These calculated values have been blurred a little, so none is exact

* α-quartz SiO2, C-on-O substitution and the S-on-O substitution on neighbouring sites: approximate HSE06 binding energy (positive if they attract) (C_O(+1) + S_O(0) → C_O–S_O(+1)) 2.57 eV
* diamond, substitutional Al on the C site immediately neighbouring one B atom in place of a host C atom: approximate HSE06 binding energy in the neutral charge state 2.56 eV
* HfO2 in Pca21, interstitial O paired with interstitial O: approximate HSE06 (remark: the host may rearrange around O_i(+2)) equilibrium binding energy at the host's own trapped hole's level -1.27 eV
* rock-salt MgO, nearest-neighbor pair of a Mg vacancy and substitutional N on the O sublattice: approximate HSE06 (remark: N_O–v_Mg(+3) can rearrange into a lower defect; N_O–v_Mg can rearrange into a lower defect) location of ε(+3/+1) above the valence band edge 0.74 eV
* WSe2 in P63/mmc, Au migration by the interstitial mechanism, bulk 2H, charge +1: approximate r2SCAN (remark: r2SCAN's barrier changed by -0.12 eV from the smaller supercell to the larger, so it may not be converged in the cell's size) rate-limiting migration barrier (within the (0 0 1) plane) 0.65 eV
* germanium, complex of Bi at a site normally held by Ge and the In_Ge substitutional defect at nearest-neighbour separation: approximate HSE06 complex binding energy with E_F at the valence band's top 0.23 eV
* GeO2 in P42/mnm, Mn migration by the interstitial mechanism, rutile, charge +1, unpaired electrons: 4: approximate r2SCAN (remark: At the lowest form or the saddle a carrier is only weakly bound, and spreads over much of the supercell) long-range migration barrier (along [0 0 1]) 0.49 eV
* hexagonal La2O3, F_O-Y_La pair: approximate HSE06 association energy for F_O(+1) + Y_La(0) → F_O–Y_La(+1) 0.37 eV
* rhombohedral perovskite LaAlO3, Mg at a site normally held by Al in the first coordination shell of the V_Al defect: approximate HSE06 (remark: the host may rearrange around Mg_Al–v_Al(+2); the host may rearrange around v_Al(+2); a lower state of v_Al(+2) may be missing) pair binding energy (Mg_Al(0) + v_Al(+2) → Mg_Al–v_Al(+2)) 0.96 eV
* zinc-blende BAs, substitutional Si on the As sublattice paired with a B vacancy: approximate HSE06 binding energy with the Fermi level at the conduction band's bottom -1.04 eV
* BN in P63/mmc, interstitial In atom in the +1 charge state, hexagonal: approximate r2SCAN hopping barrier for long-range diffusion (within the (0 0 1) plane) 0.1 eV
* wurtzite AlN in P63mc, complex of carbon on the nitrogen site and a zinc atom occupying an aluminum site: approximate HSE06 energy of the -1/-2 transition above the valence band top 3.33 eV
* baddeleyite (ZrO2), substitutional silicon on the zirconium sublattice next to a Ti_Zr substitution: approximate HSE06 (remark: the host may rearrange around Si_Zr–Ti_Zr(+3); the host may rearrange around Ti_Zr(+2)) complex binding energy with E_F at the host's own trapped hole's level 0.25 eV
* 4H-SiC in P63mc, one Mg atom in place of a host Si atom adjacent to the V_C defect: approximate HSE06 ε(+1/0) − E_V 0.58 eV
* crystalline InGaZnO4, with Ga and Zn ordered in rows, vacant Zn site paired with a vacancy on the Zn site: approximate HSE06 (remark: v_Zn–v_Zn(0) can rearrange into a lower defect; v_Zn–v_Zn can rearrange into a lower defect; the host may rearrange around v_Zn(0)) binding energy, neutral complex from neutral partners 1.54 eV
* cubic Y2O3 in Ia-3, nearest-neighbor pair of a Hf atom occupying an Y site and a Ca atom occupying an Y site: approximate HSE06 E(0/-1) − E_VBM 5.71 eV